A machine-learned model estimated all of the following values to approximate the stated functional; they are not calculations or measurements. Some random noise has been added.

For the dopant segregation energy of the ZrSi/Ge(110) interface with one Hf atom in an interstitial position (remark: an idealized interface), estimated r2SCAN yields -3.1 eV.
For a single Sn atom replacing Si sitting between the Pd3B film and the Si(001) surface (remark: an idealized interface), the estimated r2SCAN interfacial segregation energy (energy at the preferred interface site, taking the semiconductor interior as zero) is about -0.2 eV.
Here the energy of segregation (dopant at the optimal interface site minus dopant in the semiconductor) for Au at an interstitial site at the buried interface of V2C-covered Si(001) (remark: an idealized interface) is given by estimated r2SCAN as -2.6 eV.
The value we adopt for the estimated r2SCAN segregation energy of an extra Li atom between lattice sites at the plane of contact between amorphous Sc0.6La0.4O1.5 and Si(001) (remark: an idealized interface; a learned potential made the glass) is -1.9 eV.
Our estimated r2SCAN estimate of the bulk-to-interface transfer energy (dopant energy at the best interface site minus that in the semiconductor) for Zn on a host lattice site at the amorphous Al0.6Si0.4O1.7/Si(001) interface (remark: an idealized interface; a learned potential made the glass) is -0.21 eV.
The estimated r2SCAN functional places the dopant segregation energy (best interface site relative to the semiconductor interior, negative if the interface is preferred) for an interstitial Mo atom at the interface that Si(111) forms with Lu (remark: an idealized interface) at about -3.3 eV.
The estimated r2SCAN functional places the solute segregation energy (energy with the dopant at its preferred interface site less that with it in the semiconductor) for TaC on SiGe(001) with the Pd_i defect at the interface (remark: an idealized interface) at -1.6 eV.
Result for a substitutional Sb atom at the interface of Zr3Si2 on Ge(111) (remark: an idealized interface), estimated r2SCAN level, bulk-to-interface segregation energy: about -1.14 eV.
For interstitial Co at the Fe3Si (D03)/Si(111) interface (remark: an idealized interface), the best-site segregation energy expected from estimated r2SCAN is -3.15 eV.
If you need the minimum segregation energy (interface minus semiconductor interior, at the most favourable site) for an interface between Sc (hcp) and Ge(110) containing interstitial Nb (remark: an idealized interface), estimated r2SCAN gives -2.4 eV.
Question: For substitutional Zn located at the Si(111)/Au boundary (remark: an idealized interface), what is the segregation energy (dopant energy at the best interface site minus that inside the semiconductor) in estimated r2SCAN? Answer: about -1.1 eV.
The segregation energy (final minus initial energy as the dopant leaves the semiconductor interior for the best interface site) for the Ag_i defect placed at the Zr3Au (relaxed from COD 1510331)-on-Ge(001) interface (remark: an idealized interface), according to estimated r2SCAN, is -2.15 eV.
[estimated r2SCAN] The segregation energy per atom (most stable interface position minus a position inside the semiconductor) for interstitial N at the buried interface of amorphous Al2O3-covered Si3Ge(001) (remark: an idealized interface; a learned potential made the glass) is -2.05 eV.
Using estimated r2SCAN, we find that the interface segregation energy for an interface between Mg (hcp) and SiGe(001) containing the Al_i defect (remark: an idealized interface) is -3.92 eV.
With exchange and correlation described by estimated r2SCAN, the segregation energy (minimum dopant energy over interface sites minus its energy within the semiconductor) for GdSi2 on Si(001) with the Cr interstitial at the interface (remark: an idealized interface) is -1.75 eV.
The energy of segregation (dopant at the optimal interface site minus dopant in the semiconductor) that estimated r2SCAN assigns to a single Te atom replacing Si at the junction of ErAu (relaxed from COD 1510124) and Si(111) (remark: an idealized interface) is -1.98 eV.
